Output of a DFT surrogate for known or invented materials (not simulated directly):

[ML-r2SCAN+rVV10 with HSE06 band edges] cubic PbTe (100) on rhombohedral Ba3As2O8 (0001): valence-band edge of the film above that of the substrate = 2.3 eV
[ML-r2SCAN+rVV10 with HSE06 band edges] monoclinic Lu2SiO5 (10-1) on orthorhombic Si2N2O (100), coincidence cell 2: valence-band edge of the film above that of the substrate = -0.5 eV
[ML-r2SCAN+rVV10 with HSE06 band edges] rhombohedral RbNdSe2 (0001) on rhombohedral Ge4As2Te7 (0001) (remark: 4f levels left out): valence-band edge of the film above that of the substrate = 0.1 eV
[ML-r2SCAN+rVV10 with HSE06 band edges] Fm-3m NaF(100) on P-3m1 CaZn2P2(0001): valence-band edge of the film above that of the substrate = -5.4 eV
[ML-r2SCAN+rVV10 with HSE06 band edges] monoclinic Al2O3 (100) on trigonal Hf2N2S (0001): valence-band edge of the film above that of the substrate = -2.3 eV
[ML-r2SCAN+rVV10 with HSE06 band edges] orthorhombic Si2N2O (100) on high-temperature BaSiO3 (001): valence-band edge of the film above that of the substrate = -0.1 eV
[ML-r2SCAN+rVV10 with HSE06 band edges] orthorhombic Ca2SiO4 (010) on tetragonal HgCdTe2 (100) [zincblende (110)]: valence-band edge of the film above that of the substrate = -2.4 eV
[ML-r2SCAN+rVV10 with HSE06 band edges] tetragonal Dy2O2Te (101) on rhombohedral RbSmSe2 (0001) (remark: 4f levels left out): valence-band edge of the film above that of the substrate = -0.3 eV